glassy BiAlOxNy (Bi:Al = 64:36, O:N = 41:59) / ML-r²SCAN+rVV10 (remark: a learned potential made the glass) / energy of formation from the elements: -1.10 eV/atom